Machine-learning estimates, not calculations

polar orthorhombic HfO2, O vacancy beside As replacing a Hf atom by surrogate HSE06 (remark: shallow levels aren't counted) => +3/+1 level relative to the VBM 2.84 eV